* K5Li3Sr4Zn4H24 (C2/c): ML-r2SCAN meta-GGA r2SCAN high-frequency relative permittivity 3.32